Values estimated by a neural network for possibly hypothetical materials (not calculations).

When the Pd(100)/single-layer HfSe₂ junction is calculated with ML-r2SCAN+rVV10 with HSE06 band edges (remark: this method failed a lab check), the Schottky barrier height for electrons is 0.39 eV.